Surrogate-model predictions for known or invented materials:

Compound; Space group; Method; ε∞
Sc10Ge2O19; Cmc21; ML-r²SCAN; 4.10
Cd2Mn2MgS5; P21, monoclinic; ML-HSE; 4.70
Ga2Mg2SrN4; C2/m, monoclinic; ML-HSE; 5.15
NaZn4(BO3)3; Ama2; ML-r²SCAN; 2.94
CoBO3; C2/c, monoclinic; ML-HSE; 5.17
VNaO3; C2/c, monoclinic; ML-r²SCAN; 3.05
YB3O6; Cccm, orthorhombic; ML-HSE; 2.95
AgYBaTe3; Cmcm, orthorhombic; ML-r²SCANh; 7.41